amorphous Ni70Hf22Al8 by ML-r²SCAN (remark: a learned potential made the glass) -> energy of formation from the elements -0.36 eV per atom
melt-quenched amorphous Si₀.₉₂Hf₀.₀₈O₂ by ML-r2SCAN+rVV10 (remark: a learned potential made the glass) -> energy of formation from the elements -3.02 eV per atom
melt-quenched amorphous Ga₂O₃/Ta₂O₅-doped SnO₂ (7.8 mol% Ga₂O₃ and 3.9 mol% Ta₂O₅) by ML-r2SCAN+rVV10 (remark: a learned potential made the glass) -> energy of formation from the elements -1.86 eV per atom
amorphous In35Se65 by ML-r2SCAN+rVV10 (remark: a learned potential made the glass) -> energy of formation from the elements -0.52 eV per atom
amorphous Si87Ca13 oxynitride with 69% N by ML-r2SCAN+rVV10 (remark: a learned potential made the glass) -> energy of formation from the elements -1.67 eV per atom
amorphous Ta68Nb20La12 oxide by ML-r2SCAN+rVV10 (remark: a learned potential made the glass) -> energy of formation from the elements -3.09 eV per atom
melt-quenched amorphous SiO₂-La₂O₃-BaO (17.6 mol% La₂O₃ and 8.2 mol% BaO, balance SiO₂) by ML-r2SCAN+rVV10 (remark: a learned potential made the glass) -> energy of formation from the elements -3.28 eV per atom
amorphous Al43Hf31Si26 oxide by ML-r2SCAN+rVV10 (remark: a learned potential made the glass) -> energy of formation from the elements -3.29 eV per atom
melt-quenched amorphous Si₀.₄C₀.₃₂N₀.₀₇H₀.₂₁ (2.369 g/cc) by ML-r2SCAN+rVV10 (remark: a learned potential made the glass) -> energy of formation from the elements -0.05 eV per atom
amorphous Al47Ti20Ir18Hf15 oxide by ML-r2SCAN+rVV10 (remark: a learned potential made the glass) -> energy of formation from the elements -3.06 eV per atom
amorphous Ba47Hf39Ta14 oxide by ML-r2SCAN+rVV10 (remark: a learned potential made the glass) -> energy of formation from the elements -3.44 eV per atom
amorphous In17Se5Sb6Te72 by ML-r2SCAN+rVV10 (remark: a learned potential made the glass) -> energy of formation from the elements -0.10 eV per atom
amorphous Co66Hf34 oxide by ML-r2SCAN+rVV10 (remark: a learned potential made the glass) -> energy of formation from the elements -2.53 eV per atom
melt-quenched amorphous Se₇₃S₂₂Sb₅ by ML-r2SCAN+rVV10 (remark: a learned potential made the glass) -> energy of formation from the elements 0.08 eV per atom
melt-quenched amorphous Al₂O₃-TiO₂-SiO₂-ZrO₂ (35.1 mol% Al₂O₃, 14.9 mol% SiO₂ and 10.8 mol% ZrO₂, balance TiO₂) by ML-r2SCAN+rVV10 (remark: a learned potential made the glass) -> energy of formation from the elements -3.24 eV per atom
amorphous Al41Sb38Ca21 oxynitride with 50% N by ML-r2SCAN+rVV10 (remark: a learned potential made the glass) -> energy of formation from the elements -1.72 eV per atom
melt-quenched amorphous Y₂O₃-Nb₂O₅-SiO₂ (37.5 mol% Nb₂O₅ and 21.4 mol% SiO₂, balance Y₂O₃) by ML-r2SCAN+rVV10 (remark: a learned potential made the glass) -> energy of formation from the elements -3.35 eV per atom
melt-quenched amorphous Se₃₈Sb₃₅Ge₂₄Te₃ by ML-r2SCAN+rVV10 (remark: a learned potential made the glass) -> energy of formation from the elements -0.06 eV per atom
melt-quenched amorphous Te₆₆Se₃₀P₄ by ML-r2SCAN+rVV10 (remark: a learned potential made the glass) -> energy of formation from the elements 0.11 eV per atom
amorphous Ge41Se31Te28 by ML-r2SCAN+rVV10 (remark: a learned potential made the glass) -> energy of formation from the elements -0.05 eV per atom
melt-quenched amorphous SiO₂-CaO-Al₂O₃ (45.7 mol% CaO and 6.4 mol% Al₂O₃, balance SiO₂) by ML-r2SCAN+rVV10 (remark: a learned potential made the glass) -> energy of formation from the elements -3.22 eV per atom
melt-quenched amorphous In₂O₃-Ga₂O₃-Ta₂O₅ (29 mol% Ga₂O₃ and 14 mol% Ta₂O₅, balance In₂O₃) by ML-r2SCAN+rVV10 (remark: a learned potential made the glass) -> energy of formation from the elements -2.07 eV per atom
melt-quenched amorphous Ga₂O₃-doped Ta₂O₅ (24 mol% Ga₂O₃) by ML-r2SCAN+rVV10 (remark: a learned potential made the glass) -> energy of formation from the elements -2.83 eV per atom
melt-quenched amorphous ZnO-Ga₂O₃-SiO₂-SnO₂ (11.8 mol% SiO₂, 8.6 mol% SnO₂ and 7.5 mol% Ga₂O₃, balance ZnO) by ML-r2SCAN+rVV10 (remark: a learned potential made the glass) -> energy of formation from the elements -1.85 eV per atom
melt-quenched amorphous Ta₂O₅-ZrO₂-HfO₂ (28.2 mol% Ta₂O₅ and 23.1 mol% HfO₂, balance ZrO₂) by ML-r2SCAN+rVV10 (remark: a learned potential made the glass) -> energy of formation from the elements -3.37 eV per atom
melt-quenched amorphous Ga₂O₃/TiO₂-doped HfO₂ (10.5 mol% Ga₂O₃ and 9.9 mol% TiO₂) by ML-r2SCAN+rVV10 (remark: a learned potential made the glass) -> energy of formation from the elements -3.42 eV per atom
a-Zr₅₁Co₃₁Ti₁₈ by ML-r²SCAN (remark: a learned potential made the glass) -> energy of formation from the elements -0.06 eV per atom
melt-quenched amorphous N₅₆Sn₄₄ (2.782 g/cc) by ML-r2SCAN+rVV10 (remark: a learned potential made the glass) -> energy of formation from the elements 0.02 eV per atom
amorphous Hf36Zr35Ti21Al8 oxide by ML-r2SCAN+rVV10 (remark: a learned potential made the glass) -> energy of formation from the elements -3.59 eV per atom
amorphous Sc85Al12N3 oxynitride with 65% N by ML-r2SCAN+rVV10 (remark: a learned potential made the glass) -> energy of formation from the elements -2.42 eV per atom
amorphous Hf81Al12Mo7 oxide by ML-r2SCAN+rVV10 (remark: a learned potential made the glass) -> energy of formation from the elements -3.55 eV per atom
amorphous Y48Zr33Al19 oxide by ML-r2SCAN+rVV10 (remark: a learned potential made the glass) -> energy of formation from the elements -3.69 eV per atom